Approximate values from a learned model for materials that may not exist (not simulated directly):

rhombohedral TmAlTe$_2$ (thulium aluminum telluride) in No. 166 by ML-r²SCAN+rVV10 → shear modulus 30 GPa
(111) tetragonal Mn-Rh compound Mn$_{13}$Rh$_3$ surface in No. 123 by ML-r²SCAN → surface energy 1.9 J/m²
silicon lanthanum titanium strontium oxide glass (La/(Si+La+Ti+Sr) = 0.29, Ti/(Si+La+Ti+Sr) = 0.08, Sr/(Si+La+Ti+Sr) = 0.05) by ML-r²SCAN (remark: a learned potential made the glass) → estimated gap with tail states 3.7 eV
TiZn3Fe2Cu3 in I4/mmm by ML-r²SCAN → resistivity at 300 K 21 μΩ cm
orthorhombic Sr$_2$Au$_3$As (strontium gold arsenide) in No. 69 by ML-r²SCAN+rVV10 → formation energy -0.9 eV per atom
Lu$_{0.7}$Sn$_{0.3}$O$_{1.65}$/InGaAs$_2$ gate stack by ML-r²SCAN with hybrid band edges (remark: a learned potential made the glass; this method failed a lab check) → electron barrier 1.5 eV
HfZrAlBaON glass (19.7 at.% Hf, 9.7 at.% Zr, 4.8 at.% Al, 3 at.% Ba, 50.9 at.% O and 11.9 at.% N) by ML-r²SCAN with HSE06's shift (remark: a learned potential made the glass; this method failed a lab check) → estimated Tauc gap 3.9 eV
rhombohedral Sc$_7$W$_9$C$_{16}$ (scandium tungsten carbide) in No. 166 by ML-r²SCAN → formation energy -0.4 eV per atom
Al$_{0.1875}$Ga$_{0.8125}$As$_{0.75}$P$_{0.25}$/Ge$_{1-x}$Sn$_x$ (x = 0.125) heterojunction on Al$_{0.625}$Ga$_{0.375}$As(001) by ML-HSE06 + spin-orbit coupling (remark: this method failed a lab check) → electron barrier from the first layer into the second -0.3 eV
triclinic Hf$_2$Zr$_3$BiSb$_4$ (hafnium zirconium bismuth antimonide) in No. 1 by ML-r²SCAN → bulk modulus 102 GPa
tantalum nitride (11$\bar{2}$0) (P$\bar{6}$m2)/SrSi$_6$N$_8$(010) by ML-r²SCAN+rVV10 with HSE06 band edges (remark: this method failed a lab check) → electron barrier 2.2 eV
cubic Zn$_4$Te$_8$Ir$_2$Os$_5$Au$_2$ in No. 216 by ML-r²SCAN → shear modulus 43 GPa